Predictions of a model fitted to DFT for known or invented materials

Compound	Symmetry	Functional	Speed of longitudinal sound waves [km/s]
Na2La2Ti2GeO10	I4/mmm	ML-r2SCAN	6.51
monoclinic Y2Zn9B3O9F15	P21	ML-r2SCAN	5.81
trigonal TlErNb6Br18	P-31c	ML-r²SCAN+rVV10	2.83
SnGe2O6	C2/c	ML-r2SCAN	5.52
Au2Co4GaAl	P4/mmm	ML-r2SCAN	4.47
hexagonal BaCa2Cr4Pt2N	P-62m	ML-r2SCAN	4.25
orthorhombic In3AgGa	Cmcm	ML-r2SCAN	3.08
C16H14GaN6S4	P-1	ML-r²SCAN+rVV10	3.58
cubic Y4CuAl12	Im-3m	ML-r2SCAN	6.53
Nd2CoGe	Amm2	ML-r2SCAN	3.71
tetragonal Hf3AlSn2	P4/mmm	ML-r2SCAN	4.19
orthorhombic AgZn3	Pmn21	ML-r2SCAN	4.25
hexagonal ordered MnP0.75As0.25	P-6m2	ML-r2SCAN	5.41
tetragonal CrAu12Zn3	P4/mmm	ML-r2SCAN	3.21
Zn2CuPt3Si4	P-4m2	ML-r2SCAN	4.50
tetragonal ordered AlSb0.5As0.5	P-4m2	ML-r²SCAN+rVV10	5.33
tetragonal Zr48AlGa9Fe3Ru3	P4/mmm	ML-r2SCAN	4.91
tetragonal SrRh2Ir2	I4/mmm	ML-r2SCAN	4.55
KC4O2N2H3S	C2/m	ML-r2SCAN	4.01
rhombohedral BaCaSeTe	R3m	ML-r²SCAN+rVV10	3.93
triclinic C6H10IrN8O	P-1	ML-r²SCAN+rVV10	3.46
orthorhombic ScTaPt2Sn2	Pmn21	ML-r2SCAN	4.57
monoclinic Mg7ZrHg3Pt2	Cm	ML-r2SCAN	3.72
monoclinic Pt3In4	C2/m	ML-r2SCAN	3.45
Y2Zn3Al	Cm	ML-r2SCAN	5.15
tetragonal La7Zr14Ga14GeRu3	P-4m2	ML-r2SCAN	4.55
cubic AlNi7AgAu7	Pm-3m	ML-r2SCAN	4.06
Ba2FeH6	Fm-3m	ML-r2SCAN	4.05
monoclinic Y3Zn4B9H2O2	P21	ML-r2SCAN	7.27
monoclinic MgMnF5	P21/c	ML-r²SCAN+U	5.68
trigonal Ca6Ag3Sn16Ge8	P3	ML-r2SCAN	3.66
tetragonal Y4OF10	I4/m	ML-r2SCAN	6.25